{"formula": "KZnSi4", "sg": "Pnma", "xc": "ML-r2SCAN+rVV10", "hydrostatic bulk modulus [GPa]": 50}
{"formula": "Zr2Rh3SiGa4", "sg": "P-4m2", "xc": "ML-r²SCAN", "hydrostatic bulk modulus [GPa]": 158}
{"formula": "Gd2AuCo6Si4", "sg": "R-3m", "xc": "ML-r²SCAN", "hydrostatic bulk modulus [GPa]": 157}
{"formula": "ordered Ca5Al2.5In2.5Zn", "sg": "P-4m2", "xc": "ML-r²SCAN", "hydrostatic bulk modulus [GPa]": 40}
{"formula": "NiTi3V2(PO4)6", "sg": "R3", "xc": "ML-r2SCAN+U", "hydrostatic bulk modulus [GPa]": 135}
{"formula": "USbN", "sg": "P4/nmm", "xc": "ML-r²SCAN", "hydrostatic bulk modulus [GPa]": 76}
{"formula": "TiRuIrIn", "sg": "F-43m", "xc": "ML-r²SCAN", "hydrostatic bulk modulus [GPa]": 224}
{"formula": "ZrTa6P4", "sg": "P-6m2", "xc": "ML-r²SCAN", "hydrostatic bulk modulus [GPa]": 219}
{"formula": "Zr2RuGa3", "sg": "Cm", "xc": "ML-r²SCAN", "hydrostatic bulk modulus [GPa]": 134}
{"formula": "NaSrAg2P2", "sg": "P4mm", "xc": "ML-r²SCAN", "hydrostatic bulk modulus [GPa]": 56}
{"formula": "Sr4Mg2Al4Ga4Cu3Sn3", "sg": "P-4m2", "xc": "ML-r²SCAN", "hydrostatic bulk modulus [GPa]": 57}
{"formula": "rubidium hexafluorocobaltate(III)", "sg": "C2/m", "xc": "ML-r2SCAN+U", "hydrostatic bulk modulus [GPa]": 36}
{"formula": "Fe6Co5", "sg": "C2/m", "xc": "ML-r²SCAN", "hydrostatic bulk modulus [GPa]": 199}
{"formula": "Sc3Ga2Pt", "sg": "P4/mmm", "xc": "ML-r²SCAN", "hydrostatic bulk modulus [GPa]": 102}
{"formula": "HfMnAu4", "sg": "C2/m", "xc": "ML-r²SCAN", "hydrostatic bulk modulus [GPa]": 146}
{"formula": "BaSrCaAl4Cd2Ag7", "sg": "P4mm", "xc": "ML-r²SCAN", "hydrostatic bulk modulus [GPa]": 55}
{"formula": "MgNb3Zn4", "sg": "Cmmm", "xc": "ML-r²SCAN", "hydrostatic bulk modulus [GPa]": 124}
{"formula": "Ni5Au2Al", "sg": "I4/mmm", "xc": "ML-r²SCAN", "hydrostatic bulk modulus [GPa]": 186}
{"formula": "NaZn4P3", "sg": "R-3m", "xc": "ML-r²SCAN", "hydrostatic bulk modulus [GPa]": 55}
{"formula": "NiPtO3", "sg": "P2/m", "xc": "ML-r²SCAN", "hydrostatic bulk modulus [GPa]": 195}
{"formula": "ordered K1.5RbNa1.5Tl", "sg": "P3m1", "xc": "ML-r2SCAN+rVV10", "hydrostatic bulk modulus [GPa]": 9}
{"formula": "gadolinium fluoride", "sg": "Pnma", "xc": "ML-r²SCAN", "hydrostatic bulk modulus [GPa]": 121}
{"formula": "Ba2ZnGa3Si4", "sg": "P-4m2", "xc": "ML-r²SCAN", "hydrostatic bulk modulus [GPa]": 63}
{"formula": "LiAgF3", "sg": "I4/mcm", "xc": "ML-r²SCAN", "hydrostatic bulk modulus [GPa]": 63}
{"formula": "Ti3Mn2C", "sg": "P-3m1", "xc": "ML-r²SCAN", "hydrostatic bulk modulus [GPa]": 113}
{"formula": "VNiPd6", "sg": "P4/mmm", "xc": "ML-r²SCAN", "hydrostatic bulk modulus [GPa]": 183}
{"formula": "PtY3", "sg": "R-3m", "xc": "ML-r²SCAN", "hydrostatic bulk modulus [GPa]": 57}
{"formula": "AgAu9In2", "sg": "P4/mmm", "xc": "ML-r²SCAN", "hydrostatic bulk modulus [GPa]": 132}
{"formula": "BaReBi", "sg": "P63/mmc", "xc": "ML-r2SCAN+rVV10", "hydrostatic bulk modulus [GPa]": 47}
{"formula": "ZrTiBa", "sg": "P4/nmm", "xc": "ML-r²SCAN", "hydrostatic bulk modulus [GPa]": 23}
{"formula": "Sc3B4", "sg": "Pbam", "xc": "ML-r²SCAN", "hydrostatic bulk modulus [GPa]": 145}
{"formula": "CsHgCl3", "sg": "P3121", "xc": "ML-r2SCAN+rVV10", "hydrostatic bulk modulus [GPa]": 20}